Machine-learning estimates, not calculations

formula & functional & remark & work per unit area to separate the interface into two free surfaces [J m-2] \\
\hline
NbRh$_3$ (100) (Pm-3m)/LaZn (110) (Pm-3m) & estimated r2SCAN+rVV10 & - & 3.8 \\
Ru$_5$Si$_3$ (010) (Pbam)/FePd (001) (P4/mmm) & estimated r2SCAN+rVV10 & - & 4.8 \\
ScPd$_3$ (100) (Pm-3m)/BaSnO$_3$ (100) (Pm-3m) & estimated r2SCAN+rVV10 & this method failed a lab check: work of separation & 2.8 \\
I-4 Ti3Ge(110) on P42/mnm MoO2(001) & estimated r2SCAN+rVV10 & - & 3.6 \\